These calculated values have been blurred a little, so none is exact

[approximate HSE] rutile tin(IV) oxide, silicon hopping between interstitial positions, 4+ charge state (remark: In r2SCAN a form with the displaced host atom further from the guest, or the host further rearranged, lies up to 0.2 eV below the lowest compact form): migration barrier Em in the [0 0 1] direction = 0.37 eV
[approximate r²SCAN] θ-aluminium oxide, chlorine hopping between interstitial positions, 1+ charge state: migration barrier Em in the [0 1 0] direction = 0.07 eV
[approximate HSE] zircon-type hafnium(IV) silicate, antimony hopping between interstitial positions, 1- charge state: migration barrier Em in the [0 0 1] direction = 0.67 eV
[approximate r²SCAN] Ge (Fd-3m), In migration by the interstitial mechanism, diamond-cubic, charge +1: ΔEm for 3D migration = 0.64 eV
[approximate r²SCAN] rock-salt tantalum(IV) carbide, diffusion of tantalum-site ruthenium via tantalum vacancies (remark: The lowest form has the vacancy as far from the guest as the definition allows, so they may repel, and be kept together only by the definition): ΔEm for 3D migration = 4.64 eV
[approximate HSE] ordered zinc-blende In0.5Ga0.5As, palladium hopping between interstitial positions, neutral charge state: migration energy for two-dimensional diffusion in the (0 0 1) plane = 0.37 eV
[approximate r²SCAN] monoclinic zirconium oxide, diffusion of oxygen-site carbon via oxygen vacancies, neutral charge state: migration barrier Em in the [0 1 0] direction = 2.44 eV
[approximate HSE] ZnS (F-43m), Li migration by the vacancy mechanism, zinc-blende, on Zn's site, paired with a vacancy of Zn, charge -3 (remark: The guest and the vacancy have formal charges of one sign, so they may repel, and be kept together only by the definition): ΔEm for 3D migration = 1.24 eV
[approximate r²SCAN] BAs (F-43m), Cr migration by the interstitial mechanism, zinc-blende, charge 0 (remark: At the highest saddle the closed shell isn't the lowest electronic state; If the spin changes on the way, to 4 unpaired electrons, the barrier in r2SCAN could be as low as 1.86 eV; If the spin changes on the way, to 4 unpaired electrons, the barrier in HSE06 could be as low as 1.51 eV; If the spin changes on the way, to 2 unpaired electrons, the barrier in r2SCAN in the smaller cell could be as low as 2.58 eV): ΔEm for 3D migration = 3.23 eV
[approximate r²SCAN] zinc-blende ZnSe, diffusion of zinc-site cadmium via zinc vacancies, 2- charge state: ΔEm for 3D migration = 1.34 eV
[approximate HSE] rhombohedral lithium metatantalate, cobalt hopping between interstitial positions, 1+ charge state, unpaired electrons: 2: migration energy for two-dimensional diffusion in the (0 0 1) plane = 0.98 eV
[approximate HSE] zinc-blende gallium monoarsenide, diffusion of gallium-site aluminum via gallium vacancies, 3- charge state: ΔEm for 3D migration = 2.11 eV